{"compound": "AlAs2O6F", "space_group": "C2/c", "method": "ML-r²SCAN", "effective mass of a hole (m*_h) [m0]": 3.9}
{"compound": "a-Tb0.6Zr0.4O1.7/SiGe interface", "method": "ML-r2SCAN with hybrid band edges", "remark": "a learned potential made the glass; this method failed a lab check; 4f levels left out", "conduction-band offset ΔE_c (barrier for electrons) [eV]": 1.95}
{"compound": "CrGe10O2N8H8", "space_group": "P-1", "method": "ML-r2SCAN+rVV10", "remark": "without LO-TO splitting", "highest Γ-point phonon frequency [cm⁻¹]": 3053}
{"compound": "UB6O12", "space_group": "R-3", "method": "ML-HSE06", "electronic dielectric constant": 2.65}